Compound	Symmetry	Functional	700–1350 nm absorption cross section per volume of a sphere in water in the small-particle limit [μm²/μm³]
Ca3Cu7Ag4Hg6	Pmma, #51	ML-r2SCAN	3.08